Within ML-r2SCAN+U, InGa2Co3O8 (space group I-4m2, no. 119) (at a temperature of 300 K) is found to have a lattice part of the thermal conductivity along c of 16.0 W m⁻¹ K⁻¹.
AgSb9Pt2S16 (space group Cmmm, no. 65) was studied in ML-r2SCAN shifted to the HSE06 gap, where its coefficient of direct absorption for 589 nm light equals 17.4 per μm.